ML-r2SCAN on a learned potential's paths gives Zr migration by the vacancy mechanism in Zr6CoGe2 (P-62m) (path: the easiest) a migration energy of 1.06 eV.
ML-HSE06 on a learned potential's paths gives migration of the Be vacancy in orthorhombic Be<sub>2</sub>SiO<sub>4</sub> (Pnma, #62) (ion charge: 2, path: the easiest) a migration energy of 1.25 eV.
ML-HSE06 on a learned potential's paths gives migration of the O vacancy in rhombohedral NiPtCr<sub>2</sub>O<sub>6</sub> (R3, #146) (ion charge: -2, path: the easiest) a migration energy of 1.67 eV.
ML-r2SCAN on a learned potential's paths gives Ca migration by the vacancy mechanism in Ca3Ag2Au (P4/mmm) (path: the easiest) a migration energy of 0.54 eV.
ML-HSE06 on a learned potential's paths gives O migration by the vacancy mechanism in Y7ScO12 (C2/c) (charge: -2, path: the easiest) a migration energy of 0.98 eV.
ML-HSE06 on a learned potential's paths gives I migration by the vacancy mechanism in Cs2TeI2Br4 (I4/mmm) (charge: 1, path: the easiest) a migration energy of 0.65 eV.
ML-r2SCAN on a learned potential's paths predicts that migration of the N vacancy in monoclinic Zr<sub>2</sub>Sc<sub>7</sub>TaN<sub>9</sub> (P2<sub>1</sub>, #4) (path: the easiest) has a migration energy of 3.60 eV.
ML-r2SCAN on a learned potential's paths predicts that migration of the Be interstitial in cubic Be (Fm-3m, #225) (path: the easiest) has a migration energy of 0.05 eV.
ML-HSE06 on a learned potential's paths predicts that migration of the Bi interstitial in rhombohedral Bi<sub>2</sub>Se<sub>2</sub>S (R-3m, #166) (ion charge: 3, path: the easiest) has a migration energy of 1.15 eV.
ML-r2SCAN on a learned potential's paths gives migration of the Zn vacancy in monoclinic Zn<sub>2</sub>Sb<sub>2</sub>O<sub>7</sub> (C2/c, #15) (ion charge: 2, path: the easiest) a migration energy of 1.38 eV.
ML-HSE06 on a learned potential's paths gives migration of the Bi interstitial in monoclinic Sc<sub>2</sub>TaCo<sub>4</sub>TcBi<sub>4</sub> (Cm, #8) (path: the easiest) a migration energy of 0.79 eV.
ML-r2SCAN on a learned potential's paths gives migration of the W vacancy in cubic PtW<sub>7</sub> (Im-3m, #229) (path: the easiest) a migration energy of 2.13 eV.
ML-r2SCAN on a learned potential's paths predicts that N migration by the vacancy mechanism in MgY2SN4 (I-42m) (charge: -3, path: the easiest) has a migration energy of 1.16 eV.
ML-HSE06 on a learned potential's paths gives migration of the S vacancy in tetragonal Fe<sub>3</sub>BeS<sub>4</sub> (I-42m, #121) (ion charge: -2, path: the easiest) a migration energy of 1.39 eV.
ML-r2SCAN+rVV10 on a learned potential's paths gives Sr migration by the vacancy mechanism in Sr3AsP (Cmcm) (path: the easiest) a migration energy of 0.68 eV.
ML-HSE06 on a learned potential's paths gives migration of the Bi vacancy in tetragonal BiCuSi<sub>4</sub>O<sub>10</sub> (P4/ncc, #130) (ion charge: 2, path: the easiest) a migration energy of 2.45 eV.
ML-r2SCAN on a learned potential's paths gives migration of the Sc vacancy in orthorhombic ScGaN<sub>2</sub> (Pmc2<sub>1</sub>, #26) (ion charge: 3, path: the easiest) a migration energy of 1.52 eV.
ML-r2SCAN on a learned potential's paths predicts that migration of the Cu vacancy in monoclinic KCuU<sub>2</sub>V<sub>2</sub>O<sub>12</sub> (P2<sub>1</sub>/c, #14) (ion charge: 2, path: the easiest) has a migration energy of 1.38 eV.
ML-r2SCAN on a learned potential's paths gives migration of the N vacancy in monoclinic ScSiO<sub>2</sub>N (C2/m, #12) (ion charge: 3, path: the easiest) a migration energy of 2.17 eV.
ML-r2SCAN+rVV10 on a learned potential's paths predicts that migration of the O vacancy in monoclinic Pb<sub>3</sub>O<sub>4</sub> (P2<sub>1</sub>/c, #14) (ion charge: -2, path: the easiest) has a migration energy of 0.67 eV.
ML-HSE06 on a learned potential's paths gives migration of the Ba vacancy in monoclinic Ba<sub>2</sub>Ga<sub>2</sub>O<sub>5</sub> (P2<sub>1</sub>/c, #14) (ion charge: 2, path: the easiest) a migration energy of 1.07 eV.
ML-r2SCAN on a learned potential's paths predicts that Li migration by the interstitial mechanism in Li2O (Pn-3m) (charge: 1, path: the easiest) has a migration energy of 0.38 eV.
ML-r2SCAN+rVV10 on a learned potential's paths gives migration of the Cs interstitial in tetragonal Cs<sub>5</sub>GaTe<sub>2</sub>WS<sub>5</sub> (I-42d, #122) (ion charge: 1, path: the easiest) a migration energy of 0.15 eV.
ML-r2SCAN on a learned potential's paths predicts that migration of the La interstitial in cubic perovskite LaGaO<sub>3</sub> (ion charge: 3, path: the easiest) has a migration energy of 0.89 eV.